Predictions of a model fitted to DFT (not calculations).

glassy Si–La–Ti–O (25.5 at.% Si, 6.5 at.% La, 2.4 at.% Ti and 65.6 at.% O) by ML-r²SCAN (remark: a learned potential made the glass) → estimated bandgap with tail states 3.71 eV
glassy AsSbTe (atomic ratio As:Sb:Te = 28:10:62) by ML-HSE (remark: a learned potential made the glass) → estimated Eg (without band tails) 1.24 eV